Machine-learning estimates, not calculations

crystal, symmetry, case, method, result
4H-SiC, -, Ga_C-H_i complex, surrogate HSE06, binding energy (positive if they attract) (Fermi level at the conduction band's bottom) -0.38 eV
α-Al2O3, -, Be on Al's site next to Zr on Al's site, ML-HSE06, pair binding energy (Be_Al(-1) + Zr_Al(0) → Be_Al–Zr_Al(-1)) 0.37 eV
polar orthorhombic HfO2, -, S_O-Cr_i pair, ML-HSE06, stabilization energy of the pair in S_O(0) + Cr_i(-1) → S_O–Cr_i(-1) 0.62 eV
wurtzite AlN, P63mc, potassium at an aluminum site beside a boron atom occupying an aluminum site, ML-predicted HSE06, binding energy (positive if they attract) (between neutral defects) 1.27 eV